# Surrogate-model predictions for materials that may not exist (not first-principles results)

Calculations on La4Al4W2BrCl3O14 [P4mm, No. 99] with ML-r²SCAN yield a formation energy per atom of -2.98 eV/atom.